A machine-learned model estimated all of the following values to approximate the stated functional; they are not calculations or measurements. Some random noise has been added.

Property: pair binding strength (energy by which the neutral pair lies below its separate neutral constituents); system: interstitial Sc with Mn on the Ge sublattice as its nearest neighbour in SiGe; ML-predicted HSE06 value: 2.1 eV.
Turning to silicon containing the Ru interstitial attached to a complex of one vacancy and three As on adjoining lattice sites, the ML-predicted HSE06 interstitial binding energy (relative to the existing neutral cluster and a distant neutral interstitial, positive if bound) amounts to 2.2 eV.
We report the ML-predicted HSE06 interstitial binding energy (relative to the existing neutral cluster and a distant neutral interstitial, positive if bound) for the defect in Ge (Fd-3m) made by adding the Ni_i defect to a cluster of two N substituted next to a vacancy as about 2.4 eV.
When Ga at a site normally held by Si paired with one Na atom in an interstitial position at nearest-neighbour distance in silicon is treated with ML-predicted HSE06, the pair binding energy (energy of the isolated neutral defects minus that of the neutral pair) is 1.8 eV.
The ML-predicted HSE06 value of the interstitial trapping energy for a vacancy whose nearest neighbours include one Ge in Si after capturing a single Zn interstitial (remark: all defects neutral) is 5.02 eV.
For a vacant site bordered by one Ga and three Si in substitutional positions in germanium, ML-predicted HSE06 gives the total binding energy (neutral cluster relative to all its separate neutral parts, positive if bound) as about 1.07 eV.
Question: For one Au atom in an interstitial position immediately neighbouring substitutional Te in Ge (Fd-3m) (remark: all defects neutral), what is the pair binding energy in ML-predicted HSE06? Answer: 1.0 eV.
Entry for Br at a site normally held by Si and F on the Si sublattice on neighbouring sites in SiGe (F-43m) (remark: all defects neutral): ML-predicted HSE06 defect-pair binding energy = 2.23 eV.
Checked the ML-predicted HSE06 defect binding energy (pair and separate parts all uncharged, positive means bound) for Ge with a substitutional Ba atom sitting right next to substitutional Na on the Ge site and got 2.3 eV.
Note that the ML-predicted HSE06 binding energy (cost of moving the two defects far apart, all species neutral) for a pair of adjacent defects in silicon comprising an extra Ag atom between lattice sites and substitutional Ru on the Si site is about 1.72 eV.
The neutral binding energy (referenced to the two isolated neutral defects, positive if pairing is favoured) obtained with ML-predicted HSE06 for the first-neighbour pair formed by the F_Si substitutional defect and one Y atom in place of a host Si atom in SiGe is 2.7 eV.
Method: ML-predicted HSE06; property: sequential binding energy (energy with which the preformed neutral cluster holds one further neutral interstitial); structure: one Li atom in an interstitial position trapped by a vacancy decorated with four Sn on adjacent substitutional sites in Ge (Fd-3m); value: 0.81 eV.
When the dopant-decorated vacancy B3V in germanium with the S_i defect attached (remark: all defects neutral) is treated with ML-predicted HSE06, the interstitial-to-cluster binding energy is about 4.5 eV.
The ML-predicted HSE06 data give the pair binding energy for a pair of adjacent defects in Si (Fd-3m) comprising Fe at an interstitial site and an extra Co atom between lattice sites (remark: all defects neutral) as 1.1 eV.
We consider the F_i defect attached to the vacancy-centred As4V cluster in Ge (Fd-3m) (remark: all defects neutral), for which the ML-predicted HSE06 interstitial trapping energy is about 0.8 eV.
For a defect pair in Si (Fd-3m) with H on the Si sublattice next to Se on the Si sublattice, ML-predicted HSE06 gives the neutral-state binding energy as 3.3 eV.
